Machine-learning estimates.

Calculations on monoclinic IrSi$_{4}$Ge$_{2}$ in Cm, no. 8 with ML-r2SCAN yield a heat of formation of -0.10 eV/atom.

Calculations on amorphous Ga$_{8}$Si$_{19}$Se$_{55}$S$_{18}$ with an ML model of a learned potential yield a ρ of 3.21 g cm⁻³.

With ML-r2SCAN with HSE06's shift, we obtain for amorphous Ga$_{15}$In$_{5}$Te$_{80}$ (remark: a learned potential made the glass; this method failed a lab check) a predicted Tauc band gap of 0.66 eV.

Calculations on a $\mathrm{V_{As}}$ center in monoclinic PdAs$_{2}$ (palladium diarsenide) in C2/c, no. 15 with ML-r2SCAN with HSE06 band edges (remark: further charges may be stable) yield an acceptor ionization energy (0/-1) of 0.40 eV.

With ML-r2SCAN+rVV10 with HSE06 band edges, we obtain for a $\mathrm{S_{i}}$ center in monoclinic Ba$_{6}$SeS$_{5}$ in C2/m, no. 12 (remark: further charges may be stable) a donor level (+1/0) above E$_{v}$ of 0.33 eV.

Calculations on a TiSi$_{2}$/GaN(10$\bar{1}$0) stack with ML-r2SCAN with HSE06 band edges (remark: this method failed a lab check) yield a Φ$_{Bn}$ of 0.59 eV.

With ML-r2SCAN+rVV10, we obtain for amorphous Cu54Al46 oxide (remark: a learned potential made the glass) a ΔE$_{form}$ of -2.24 eV/atom.

With ML-r2SCAN, we obtain for rhombohedral LiHf$_{2}$P$_{3}$O$_{12}$ in R$\bar{3}$c, no. 167 a m$_{h}$ of 2.33 m_e.

Calculations on Ag4Cu3F10 in C2 with ML-HSE06 yield an ε$_{inf}$ of 2.85.

Calculations on a $\mathrm{V_{Ge}}$ (q = 0) center in B31 rhodium germanide (Ge-rich) with ML-r2SCAN yield an E$_{form}$ of 2.56 eV.

With ML-HSE06+SOC, we obtain for the Al$_{x}$Ga$_{1-x}$N (x = 0.375)/In$_{0.3125}$Al$_{0.4375}$Ga$_{0.25}$N heterojunction grown on GaN(10$\bar{1}$0) (remark: this method failed a lab check) a band offset VBM(Al$_{0.375}$Ga$_{0.625}$N) − VBM(In$_{0.3125}$Al$_{0.4375}$Ga$_{0.25}$N) of -0.26 eV.

Calculations on the (120) surface of ZnBePN3 in Pna21 (from the bulk band edges) with ML-HSE06 yield an IP of 7.01 eV.

With ML-r2SCAN+rVV10, we obtain for SrRuO$_{3}$(010)/Cu(111), lattice match 2 (remark: this method failed a lab check) an ideal work of separation of 2.20 J/m2.

Calculations on Ca$_{3}$GeO(121) deposited on BaSnO$_{3}$(110) with ML-r2SCAN+rVV10 with HSE06 band edges yield a band offset VBM(Ca$_{3}$GeO) − VBM(BaSnO$_{3}$) of 3.51 eV.

Calculations on the Sr–Ta antisite pair in tetragonal SrTa$_{2}$O$_{6}$ (strontium metatantalate) in P4$_{2}$/mnm, no. 136 (charge: 0) with ML-r2SCAN yield a formation energy of a close antisite pair of 3.93 eV.

Calculations on tetragonal Hg$_{4}$Ca in I4/m, no. 87 with ML-r2SCAN yield an electron-phonon resistivity at 300 K of 30.0 uOhm cm.